| Compound | Symmetry | Method | Remark | Highest-frequency Γ mode without LO–TO splitting [cm^-1] |
|---|---|---|---|---|
| GdBi₃Os₆O₁₈ | #31 | ML-r²SCANh | without LO-TO splitting | 781 |
| Ta₅FeRu₆ | #71 | ML-r2SCAN | without LO-TO splitting | 251 |
| ordered Ga₀.₅Al₀.₅Br₂ | #52 | ML-r²SCAN+rVV10 | without LO-TO splitting | 433 |
| Ba₃SrCa₂Se₆ | #12 | ML-r²SCAN+rVV10 | without LO-TO splitting | 202 |
| GeMo₂O₅ | #15 | ML-r²SCAN+U | without LO-TO splitting | 788 |
| brannerite-type CeTi₂O₆ | - | ML-r2SCAN | without LO-TO splitting | 743 |
| Cs₂RbMn₃S₂O₄ | #2 | ML-r²SCAN+U | without LO-TO splitting | 690 |
| CaSnHfO₅ | #116 | ML-r2SCAN | without LO-TO splitting | 789 |
| LiPb2IrO6 | P-4 | ML-PBEsol+U | without LO-TO splitting | 661 |
| Os₅As₄S₆ | #14 | ML-r²SCAN+rVV10 | without LO-TO splitting | 450 |
| Li₂TbYTe₄ | #10 | ML-r²SCAN+rVV10 | without LO-TO splitting | 233 |
| MnNb3O6 | P6322 | ML-r2SCAN | without LO-TO splitting | 695 |
| PdPtSe2 | Pmmm | ML-r2SCAN | without LO-TO splitting | 286 |
| BaHf₇Co₂₁B₃₂Os₄ | #176 | ML-r2SCAN | without LO-TO splitting | 897 |
| CdV2O2F8 | P-1 | ML-r²SCAN+rVV10 | without LO-TO splitting | 1113 |
| Y2GeNbN5 | Cmc21 | ML-r2SCAN | without LO-TO splitting | 811 |